Compound  Symmetry  Case  Method  Remark  Defect formation energy with EF halfway between the VBM and CBM [eV]
Ga7N8Sc  #8  native N interstitial (N_i), under the most favorable growth conditions for the defect  ML-r2SCAN with HSE06 band edges  further charges may be stable  4.76